| compound | space group | functional | ε_inf |
|---|---|---|---|
| orthorhombic La3Y9Hf2Pb2O24 | Fmmm | ML-HSE06 | 4.1 |
| orthorhombic ordered CdSe0.8S0.2 | Imm2 | ML-HSE06 | 5.9 |